Surrogate-model predictions

Q: What does ML-estimated HSE06 give for the nearest-neighbour pair of one O atom in place of a host Hf atom and interstitial Cu in polar orthorhombic HfO2 (remark: shallow levels aren't counted)?
A: The location of ε(+1/0) above the valence band edge is 2.86 eV.

Q: What does surrogate HSE06 give for Sn on Ge's site next to interstitial N in SiGe, ordered as zinc blende (the real alloy is random)?
A: The pair binding energy for a Fermi level at mid-gap is 0.15 eV.

Q: What does estimated DFT-HSE06 give for calcium replacing gallium next to vanadium at an interstitial site in β-Ga2O3 (C2/m)?
A: The pairing energy for (Ca_Ga–vanadium_i)^{••} formed from Ca_Ga′ + vanadium_i^{•••} (positive = bound) is 1.46 eV.

Task: estimate the ML-HSE06 result for substitutional As on the Ge sublattice paired with a Mn_Ge substitution in quartz-type GeO2 (remark: shallow levels aren't counted).
Answer: (0/-2) level measured from the valence band maximum 5.08 eV

Task: estimate the ML-HSE06 result for Cu on Si's site next to Zr on Si's site in alpha-quartz SiO2 (P3221).
Answer: charge-conserving binding energy for Cu_Si(-2) + Zr_Si(0) → Cu_Si–Zr_Si(-2) 0.46 eV

Task: estimate the ML-HSE06 result for substitutional F on the N site and one Sn atom in place of a host B atom on neighbouring sites in c-BN.
Answer: binding energy in the neutral charge state 3.56 eV

Q: What does ML-estimated HSE06 give for N on the O sublattice and As occupying one Mg site on neighbouring sites in MgO (Fm-3m) (remark: shallow levels aren't counted)?
A: The +1/0 level, VBM-referenced is 3.25 eV.

Q: What does ML-hybrid DFT (HSE06) give for a vacancy of Si next to interstitial vanadium (V, which isn't a vacancy) in diamond cubic Si (Fd-3m)?
A: The pairing energy (Va(Si)^{×} + vanadium(i)^{•} → (Va(Si)–vanadium(i))^{•}, energy released on pairing) is 2.42 eV.

Task: estimate the surrogate HSE06 result for Be at a site normally held by Si with the Cl interstitial as its nearest neighbour in 3C-SiC.
Answer: binding energy of the complex formed via Be_Si(0) + Cl_i(+1) → Be_Si–Cl_i(+1) 2.21 eV

Q: What does ML-estimated r2SCAN give for the 0 state of substitutional Si on the O sublattice diffusing with a O vacancy in monoclinic ZrO2?
A: The energy barrier for diffusion (excluding formation) is 2.65 eV.

Q: What does ML-HSE06 give for the Y_La-Mn_i pair in hexagonal La2O3?
A: The binding energy of the -1 complex is 0.3 eV.

Task: estimate the ML-predicted HSE06 result for the nearest-neighbour pair of the Sb_Mo substitutional defect and the Ga-on-Mo substitution in bulk 2H-MoS2.
Answer: binding energy associated with Ga_Mo(0) + Sb_Mo(-1) + h⁺ → Ga_Mo–Sb_Mo(0) 0.28 eV

Task: estimate the ML-r2SCAN result for interstitially diffusing Ni [+1] in AlN (P63mc) (wurtzite).
Answer: migration barrier 1.01 eV

Task: estimate the ML-HSE06 result for Fe(i) in the +3 charge state in β-Si3N4.
Answer: kinetic barrier to long-range diffusion 0.41 eV

Task: estimate the surrogate r2SCAN result for Cl substituting O and migrating via a O vacancy in charge state +1 in ZrSiO4 (I41/amd) (zircon-type).
Answer: hopping barrier for long-range diffusion 4.07 eV

Q: What does ML-HSE give for a defect pair of As-site Te and a vanadium interstitial defect in ZB gallium arsenide?
A: The binding energy (positive if they attract) (Te_As(+1) + vanadium_i(0) + e⁻ → Te_As–vanadium_i(0)) is 0.23 eV.

Task: estimate the ML-estimated HSE06 result for the Te_O-Ti_Be complex in wurtzite BeO (remark: shallow levels aren't counted).
Answer: +4/+2 level relative to the VBM 0.45 eV

Task: estimate the surrogate HSE06 result for B on In's site next to Sr on In's site in zinc-blende InP (F-43m) (remark: shallow levels aren't counted).
Answer: ε(+1/-1) − E_V 0.15 eV

Task: estimate the ML-HSE06 result for In substituting for Zn paired with Mn at an interstitial site at nearest-neighbour distance in zinc-blende ZnSe (F-43m) (remark: shallow levels aren't counted).
Answer: ε(+1/0) − E_V 2.01 eV

Task: estimate the estimated r2SCAN result for the Zr interstitial [+1] in zinc-blende CdTe.
Answer: diffusion barrier 1.3 eV

Q: What does ML-HSE06 give for La at a site normally held by Al directly beside the Li interstitial in α-Al2O3 (R-3c)?
A: The complex binding energy, La_Al(0) + Li_i(+1) → La_Al–Li_i(+1) is 0.21 eV.

Task: estimate the ML-HSE06 result for the Ga-on-Sc substitution directly beside the Zr_Sc substitutional defect in bixbyite Sc2O3.
Answer: pair binding energy (Ga_Sc(-2) + Zr_Sc(-1) → Ga_Sc–Zr_Sc(-3)) -0.02 eV

Task: estimate the ML-HSE06 result for a Cr atom at an interstitial site beside Be substituting for Ga in cubic GaSb.
Answer: fixed-charge binding energy for Be_Ga(-1) + Cr_i(0) → Be_Ga–Cr_i(-1) 0.17 eV

Task: estimate the ML-HSE06 result for a single P atom replacing Zn and the Ti-on-Zn substitution on neighbouring sites in crystalline InGaZnO4, with Ga and Zn ordered in rows.
Answer: neutral-state association energy -0.22 eV

Task: estimate the ML-HSE06 result for a single W atom replacing Zr in the first coordination shell of La substituting for Hf in Hf0.5Zr0.5O2 in hafnia's polar orthorhombic form, with Hf and Zr in alternate (001) planes.
Answer: charge-neutral pair binding energy 3.21 eV

Task: estimate the ML-estimated HSE06 result for a complex of La occupying one Ga site and Zr occupying one Ga site at nearest-neighbour separation in wurtzite GaN (P63mc).
Answer: binding energy (positive if they attract) (La_Ga(0) + Zr_Ga(+1) → La_Ga–Zr_Ga(+1)) 0.11 eV

Task: estimate the estimated HSE06 result for B on In's site next to Si on In's site in bixbyite In2O3 (remark: shallow levels aren't counted).
Answer: transition level below conduction band (+2/+1) 1.84 eV

Task: estimate the estimated HSE06 result for Se on the O sublattice directly beside Fe at a site normally held by Ti in rutile TiO2 (remark: shallow levels aren't counted).
Answer: position of the +6/+5 level above the VBM 0.3 eV

Q: What does ML-r2SCAN give for Zn on Ti moving with a neighbouring V_Ti in TiC (rock-salt)?
A: The rate-limiting migration barrier is 4.85 eV.

Q: What does estimated HSE06 give for a complex of an Y_Hf substitution and a beryllium interstitial in hafnon, HfSiO4 (remark: shallow levels aren't counted)?
A: The transition level above valence band (+1/-1) is 5.35 eV.

Q: What does surrogate r2SCAN give for C interstitial with charge +2 in SnO2 (P42/mnm) (rutile)?
A: The migration barrier is 1.36 eV.

Task: estimate the surrogate HSE06 result for a nearest-neighbor pair of Zr substituting for W and Ba at a W site in bulk 2H-WS2.
Answer: charge-conserving binding energy for Ba_W(-1) + Zr_W(-1) → Ba_W–Zr_W(-2) 0.62 eV